* FeTaO4 in I41md, temperature: 300: ML-r2SCAN mean κ_lat at 300 K with no phonon–isotope scattering (r2SCAN phonon BTE) 7.6 W/m·K
* tetragonal Sr3Y2F12 in No. 127, at 300 K: ML-r2SCAN κL (isotopically pure) 1.98 W/m·K
* tetragonal Rb2TaOCl5 in No. 107, at 300 K: ML-r2SCAN κL (isotopically pure) 0.69 W/m·K
* orthorhombic AgRhSiO4 in No. 59: ML-r2SCAN mean κ_lat at 300 K with no phonon–isotope scattering (r2SCAN phonon BTE) 6.8 W/m·K
* Cs2S in Pnma, at 300 K: ML-r2SCAN+rVV10 κL (isotopically pure) 0.50 W/m·K
* monoclinic Ba3MgGe2O8 in No. 15, at 300 K: ML-r2SCAN κL (isotopically pure) 1.52 W/m·K
* monoclinic Pb2UTeO8 in No. 14, at 300 K: ML-r2SCAN κL (isotopically pure) 2.26 W/m·K
* orthorhombic Dy6Te12PPb3Au in No. 62: ML-r2SCAN+rVV10 mean κ_lat at 300 K with no phonon–isotope scattering (r2SCAN phonon BTE) 0.46 W/m·K
* Zn2PdF6 in P42/mnm, at 300 K: ML-r2SCAN+U κL (isotopically pure) 6.3 W/m·K
* tetragonal silver thioaluminate in No. 122: ML-r2SCAN+rVV10 mean κ_lat at 300 K with no phonon–isotope scattering (r2SCAN phonon BTE) 1.06 W/m·K
* EuAl2S4 in Pbcm: ML-r2SCAN+rVV10 mean κ_lat at 300 K with no phonon–isotope scattering (r2SCAN phonon BTE) 2.83 W/m·K
* trigonal SrYPuO6 in No. 163, at 300 K: ML-r2SCAN+U κL (isotopically pure) 4.1 W/m·K
* triclinic CsScBr4 in No. 2: ML-r2SCAN mean κ_lat at 300 K with no phonon–isotope scattering (r2SCAN phonon BTE) 0.33 W/m·K
* MgSrTi2O6 in R3, at 300 K: ML-r2SCAN κL (isotopically pure) 5.0 W/m·K
* trigonal LaInIrO6 in No. 163, at 300 K: ML-r2SCAN κL (isotopically pure) 3.8 W/m·K
* monoclinic BaNi(SeO4)2 in No. 12, at 300 K: ML-r2SCAN+U κL (isotopically pure) 1.45 W/m·K